crystal; symmetry; functional; birefringence in the long-wavelength limit
CsUTaO6; P2_1/c, no. 14; ML-r2SCAN shifted to the HSE06 gap + SOC; 0.056